Estimated by a model fitted to DFT

[ML-HSE06] monoclinic ZrO2, In–Ge complex (In(Zr)–Ge(Zr)) (remark: shallow levels aren't counted): (+1/+2) defect level below the bottom of the conduction band = 4.95 eV
[ML-predicted HSE06] cubic diamond (C), Li–Cl complex (Li(i)–Cl(i)): E_bind (energy cost of separating the pair) for Cl(i)[-1] + Li(i)[0] ⇌ (Cl(i)-Li(i))[-1] = 2.44 eV